| crystal | method | remark | electron barrier [eV] |
|---|---|---|---|
| TaO2(100) [P42/mnm] on LuInS3(100) [Pnma] | ML-r2SCAN+rVV10 with HSE06 band edges | this method failed a lab check | 0.48 |
| I-4 Ni3P(110) on I4/mmm CaO2(001), fit 2 | ML-r2SCAN+rVV10 with HSE06 band edges | this method failed a lab check | 3.55 |
| Hf3Si2(100) [P4/mbm] on Zr3N4(100) [Pnma] | ML-r2SCAN+rVV10 with HSE06 band edges | this method failed a lab check | 0.11 |
| W5Si3(110) [I4/mcm] on Xe(111) [Fm-3m] | ML-r2SCAN+rVV10 with HSE06 band edges | this method failed a lab check | 3.21 |